# Learned estimates of DFT results for possibly hypothetical materials

Task: estimate the ML-r2SCAN result for nickel containing dissolved arsenic at 800 kelvin.
Answer: segregation free energy at grain boundaries (ΔF_seg) -0.6 eV

Task: estimate the ML-r2SCAN result for palladium containing dissolved molybdenum at 450 kelvin.
Answer: segregation free energy at grain boundaries (ΔF_seg) -0.2 eV